Surrogate-model predictions (not calculations)

We ran ML-r2SCAN on La2RhAgZn4 (space group Amm2) and found that its reflectance (633 nm) is 55 %.
We ran ML-r2SCAN on Cu3InGa12 (space group P4/mmm) and found that its reflectance (633 nm) is 88 %.
We ran ML-r2SCAN on Au2CaBi (space group P2_1/m) and found that its reflectance (633 nm) is 56 %.
When La3Rh4Ga4 (space group I-43m) is calculated with ML-r2SCAN, the reflectance (633 nm) is 49 %.